Estimated by a model fitted to DFT

* ferroelectric orthorhombic hafnia, pair made of a C atom occupying a Hf lattice site and Cu at an interstitial site (C_Hf–Cu_i): ML-hybrid DFT (HSE06) E_b (C_Hf′′ + Cu_i′ → (C_Hf–Cu_i)′′′, positive if bound) 2.95 eV
* quartz (silicon dioxide) (#154), pair made of a Nb atom occupying a Si lattice site and the O vacancy (Nb_Si–V_O): surrogate hybrid DFT (HSE06) E_b (Nb_Si^× + V_O^× → (Nb_Si–V_O)^×, positive if bound) 1.08 eV
* alpha-Al2O3 (R-3c), Cl on O's site next to Sn on Al's site: ML-predicted hybrid DFT (HSE06) E_b (neutral defects, positive if bound) 3.39 eV
* cubic boron nitride (#216), pair made of a Lu atom occupying a B lattice site and a Si atom occupying a B lattice site (Lu_B–Si_B): ML-predicted hybrid DFT (HSE06) E_b (p-type limit, E_F = E_v, positive if bound) -0.43 eV
* alpha-germanium, pair made of a Si substitutional and Co at an interstitial site (Si_Ge–Co_i): ML-estimated hybrid DFT (HSE06) E_b (Si_Ge^× + Co_i^• → (Si_Ge–Co_i)^•, positive if bound) 0.04 eV
* A-type lanthana, pair made of an Al atom occupying a La lattice site and an O-on-La antisite (Al_La–O_La): ML-predicted hybrid DFT (HSE06) E_b (Al_La^× + O_La′′′ → (Al_La–O_La)′′′, positive if bound) 0.57 eV
* 4H-silicon carbide (#186), pair made of an As atom occupying a Si lattice site and a Mg atom occupying a Si lattice site (As_Si–Mg_Si): ML-hybrid DFT (HSE06) E_b (neutral defects, positive if bound) 3 eV
* beta-silicon nitride (#176), pair made of a Ga atom occupying a Si lattice site and a Sc atom occupying a Si lattice site (Ga_Si–Sc_Si): estimated hybrid DFT (HSE06) E_b (Ga_Si^× + Sc_Si′ → (Ga_Si–Sc_Si)′, positive if bound) 0.21 eV
* monoclinic gallium(III) oxide, pair made of a N atom occupying an O lattice site and a native O interstitial (N_O–O_i): ML-predicted hybrid DFT (HSE06) E_b (neutral defects, positive if bound) 0.65 eV
* diamond cubic Si (Fd-3m), As on Si's site next to interstitial Fe: ML-predicted hybrid DFT (HSE06) E_b (As_Si^• + Fe_i^• → (As_Si–Fe_i)^••, positive if bound) -0.45 eV
* wurtzite AlN (P63mc), interstitial C next to interstitial N: ML-hybrid DFT (HSE06) E_b (C_i^× + N_i′ → (C_i–N_i)′, positive if bound) 2.03 eV
* bixbyite indium(III) oxide (#206), pair made of a Mg atom occupying an In lattice site and a Na atom occupying an In lattice site (Mg_In–Na_In): surrogate hybrid DFT (HSE06) E_b (Mg_In′ + Na_In^× → (Mg_In–Na_In)′, positive if bound) 0.9 eV
* zircon-type hafnium orthosilicate, pair made of a La atom occupying a Si lattice site and a Sb atom occupying a Si lattice site (La_Si–Sb_Si): ML-predicted hybrid DFT (HSE06) E_b (p-type limit, E_F = E_v, positive if bound) -0.4 eV
* cubic gallium(III) arsenide, pair made of a Be atom occupying a Ga lattice site and a Ta atom occupying a Ga lattice site (Be_Ga–Ta_Ga): estimated hybrid DFT (HSE06) E_b (n-type limit, E_F = E_c, positive if bound) 0.07 eV
* monoclinic IGZO (#10), pair made of an Ag atom occupying a Zn lattice site and Cr at an interstitial site (Ag_Zn–Cr_i), atomically ordered alloy: ML-predicted hybrid DFT (HSE06) E_b (n-type limit, E_F = E_c, positive if bound) 0.64 eV
* HfZrO4 (Pc), Se on O's site next to Ta on Hf's site, an ordered alloy: ML-hybrid DFT (HSE06) E_b (Se_O^× + Ta_Hf^• → (Se_O–Ta_Hf)^•, positive if bound) 0.35 eV
* cubic diamond (carbon), pair made of an Al substitutional and O at an interstitial site (Al_C–O_i): surrogate hybrid DFT (HSE06) E_b (n-type limit, E_F = E_c, positive if bound) 0.01 eV
* wurtzite GaN (P63mc), Ti on Ga's site next to interstitial K: ML-predicted hybrid DFT (HSE06) E_b (Ti_Ga^• + K_i^• → (Ti_Ga–K_i)^••, positive if bound) -0.33 eV
* B4 zinc(II) oxide, pair made of a Mg atom occupying a Zn lattice site and N at an interstitial site (Mg_Zn–N_i): ML-estimated hybrid DFT (HSE06) E_b (n-type limit, E_F = E_c, positive if bound) 0.27 eV
* zinc-blende GaSb (F-43m), Cl on Sb's site next to P on Ga's site: ML-predicted hybrid DFT (HSE06) E_b (Cl_Sb^× + P_Ga^× → (Cl_Sb–P_Ga)^×, positive if bound) 1.19 eV